Estimates from a network trained on simulations for real and hypothetical materials:

| crystal | symmetry | method | Drude plasma energy (maximum over directions) [eV] |
|---|---|---|---|
| Cu2CrF6 | Pnnm | ML-r2SCAN+U+rVV10 | 0.59 |
| PbCu₂VSeS₃ | P1 | ML-r²SCAN | 1.36 |
| Sr3Ga4Si4 | C2/m | ML-r²SCAN | 4.00 |
| SAlAu4Sb2 | R-3m | ML-r²SCAN | 5.87 |
| AsNbWCu | P4mm | ML-r²SCAN | 4.58 |
| Co₂Pt₇ | P3̄1m | ML-r²SCAN | 6.54 |
| Zr₃Ti₂Ga₃Fe₅Co | Cmmm | ML-r²SCAN | 2.86 |
| Ca2MgPd2 | C2/c | ML-r²SCAN | 4.38 |
| Ti₄PBS₂ | Pca2₁ | ML-r²SCAN | 2.73 |
| MgCu₂Ni₂Rh | R3̄m | ML-r²SCAN | 4.63 |
| Au₄In₂Sn | R3̄m | ML-r²SCAN | 7.36 |
| Sm2Cr3Cu9P7 | P-6 | ML-r²SCAN | 1.91 |
| ErScIrAuC | P1 | ML-r²SCAN | 3.40 |
| RuAgGa₂ | P4/mmm | ML-r²SCAN | 6.29 |
| CuAuSn₂ | P3̄m1 | ML-r²SCAN | 7.93 |
| Ba₈IrCo₃ | C222 | ML-r²SCAN | 1.44 |
| Hf₅Pb₂H₄ | I4/mmm | ML-r²SCAN | 3.75 |
| TaCu₂Pt | I4/mmm | ML-r²SCAN | 4.36 |
| Ca₂LaCu₆Ag | P4/mmm | ML-r²SCAN | 4.53 |
| NiAuSe4 | Pmm2 | ML-r2SCAN+rVV10 | 2.97 |
| Pd₂ZnNi | P4/mmm | ML-r²SCAN | 5.33 |
| Ni₄CuAl₃ | P3̄m1 | ML-r²SCAN | 5.93 |
| Y4HfNi5 | P4/mmm | ML-r²SCAN | 5.38 |
| Sc₃Pt₇Ir₂ | R3̄m | ML-r²SCAN | 3.40 |
| LaScRh₂ | P4/mmm | ML-r²SCAN | 4.87 |
| PtZn4Ge | P4/mmm | ML-r²SCAN | 7.12 |
| Ca₇Zr₄TlSi₁₄Ni₁₄ | Cccm | ML-r²SCAN | 3.54 |
| Ag₂Ga₃O₈ | C2/m | ML-r²SCAN | 1.41 |
| Pd6PtAg5 | Immm | ML-r²SCAN | 4.68 |
| Sc₃Fe₂PdGa₃ | P6̄2m | ML-r²SCAN | 3.51 |
| LaCo₂Ga₉ | I4₁/amd | ML-r²SCAN | 2.63 |
| V₂TiSe₄S₂ | P3m1 | ML-r2SCAN+rVV10 | 0.84 |